BAsO3 in P-3, #147 was studied in ML-DFT (r2SCAN), where its hole mass equals 1.68 m_e.
Within ML-DFT (r2SCAN), AlZnNaF6 in Pbca, #61 is found to have a hole mass of 13.1 m_e.
Ge2ZrO6 in C2/m, #12 was studied in ML-r2SCAN+rVV10, averaged at 300 K, where its average hole effective mass equals 2.37 m_e.
Al3(SeO3)3·H2O in P-1, #2 was studied in ML-r2SCAN+U, where its hole mass equals 6.9 m_e.